Machine-learning estimates, not calculations

* Ir(001) on KCl(110) (rock salt structure): ML-estimated r2SCAN+rVV10 (remark: this method failed a lab check: a work of adhesion's change between two substrates) interface separation energy 0.65 J/m²
* P6₃/mmc CuScO₂(11-20)/Pm-3m PbTiO₃(110) interface: ML-estimated r2SCAN+rVV10 work of separation per unit area 1.58 J/m²
* P4₂/n Zr₃Si(110)/P-6m2 MoP(0001) interface: ML-estimated r2SCAN+rVV10 work of separation per unit area 4.89 J/m²
* Pnma CsPbBr₃(010)/P-4m2 AlInP₂(112) [zincblende (110)] interface: ML-estimated r2SCAN+rVV10 work of separation per unit area 0.62 J/m²
* I4/mcm W2B(001) on Pa-3 PdAs2(100): ML-estimated r2SCAN+rVV10 work of separation per unit area 3.4 J/m²
* Im-3m Ta(110)/P6/mmm LaGa₂(10-12) interface: ML-estimated r2SCAN+rVV10 work of separation per unit area 2.84 J/m²
* I4₁/amd Sn(101)/Pbam Y₄C₅(010) interface: ML-estimated r2SCAN+rVV10 work of separation per unit area 2.16 J/m²
* P6/mmm VB₂(10-11)/Pnma GeSe(100) interface: ML-estimated r2SCAN+rVV10 (remark: this method failed a lab check: work of separation) work of separation per unit area 0.88 J/m²
* P-3m1 Ta₂C(10-10)/Fm-3m ZrC(100) interface: ML-estimated r2SCAN+rVV10 work of separation per unit area 3.6 J/m²
* P2₁/m V₂O₅(001)/Fm-3m SrO(100) interface: ML-estimated r2SCAN+rVV10 work of separation per unit area 0.61 J/m²
* P6₃/mmc Tb(10-10)/P6/mmm LaZn₅(10-10) interface: ML-estimated r2SCAN+rVV10 work of separation per unit area 2.7 J/m²
* P-3m1 TiSe₂(0001)/P-3m1 SrMg₂Bi₂(10-11) interface: ML-estimated r2SCAN+rVV10 (remark: this method failed a lab check: work of separation) work of separation per unit area 0.53 J/m²
* P-3m1 ZrTe₂(0001)/Fd-3m YIr₂(111) interface: ML-estimated r2SCAN+rVV10 work of separation per unit area 1.81 J/m²
* P6322 Ni3N(10-11) on P42/mnm GeO2(100): ML-estimated r2SCAN+rVV10 (remark: this method failed a lab check: work of separation) work of separation per unit area 1.77 J/m²
* Fm-3m Ir(100)/P6₃/mcm Zr₅Al₃C(10-10) interface: ML-estimated r2SCAN+rVV10 work of separation per unit area 6.15 J/m²
* I4/mcm Mo₂B(101)/P6₃/mmc MoSe₂(0001) interface: ML-estimated r2SCAN+rVV10 (remark: this method failed a lab check: work of separation) work of separation per unit area 1.36 J/m²
* Cmm2 V₂MoO₈(010)/P6/mmm Li₃N(10-10) interface: ML-estimated r2SCAN+rVV10 work of separation per unit area 2.43 J/m²
* C2/m CuAl(001)/Fm-3m Rb₂O(110) interface: ML-estimated r2SCAN+rVV10 (remark: this method failed a lab check: work of separation) work of separation per unit area 1.33 J/m²
* Fd-3m YIr₂(100)/Pm-3n Nb₃Ge(111) interface: ML-estimated r2SCAN+rVV10 work of separation per unit area 4.26 J/m²
* Fd-3m NdPt2(100) on Pm-3m ScAl3(100): ML-estimated r2SCAN+rVV10 work of separation per unit area 3.23 J/m²
* P4/mmm FePt(101)/Fm-3m Li₂Se(111) interface: ML-estimated r2SCAN+rVV10 (remark: this method failed a lab check: work of separation) work of separation per unit area 0.79 J/m²
* Cmcm ScGe(111)/Pnma Cr₃C₂(001) interface: ML-estimated r2SCAN+rVV10 work of separation per unit area 3.43 J/m²
* I4/m Nb₄N₅(100)/I222 Ag₂BaSnSe₄(010) interface: ML-estimated r2SCAN+rVV10 (remark: this method failed a lab check: work of separation) work of separation per unit area 1.31 J/m²
* R-3m NaHF₂(11-20)/Fd-3m C(110) interface: ML-estimated r2SCAN+rVV10 work of separation per unit area 0.79 J/m²
* I4₁/amd TbVO₄(100)/R-3m BaSiF₆(11-20) interface: ML-estimated r2SCAN+rVV10 work of separation per unit area 0.48 J/m²
* Pm-3m Sr₃SnO(100)/I4/mcm Ni₂B(211) interface: ML-estimated r2SCAN+rVV10 work of separation per unit area 2.24 J/m²
* Pbcn W₂C(101)/P-3m1 PdTe₂(0001) interface: ML-estimated r2SCAN+rVV10 work of separation per unit area 2.62 J/m²
* Fm-3m LaH₂(110)/Fm-3m HoN(100) interface: ML-estimated r2SCAN+rVV10 (remark: this method failed a lab check: work of separation) work of separation per unit area 1.13 J/m²
* Fd-3m Bi₂Ir₂O₇(100)/Fm-3m K₂Se(110) interface: ML-estimated r2SCAN+rVV10 (remark: this method failed a lab check: work of separation) work of separation per unit area 1.08 J/m²
* Pm-3m LaMg(110)/C2/c BiVO₄(11-1) interface: ML-estimated r2SCAN+rVV10 (remark: this method failed a lab check: work of separation) work of separation per unit area 2.69 J/m²
* I4₁/amd WB(001)/Pm-3m PaIr₃(100) interface: ML-estimated r2SCAN+rVV10 work of separation per unit area 5 J/m²
* Fm-3m SnF3(110) on Fm-3m GeTe(110): ML-estimated r2SCAN+rVV10 work of separation per unit area 0.34 J/m²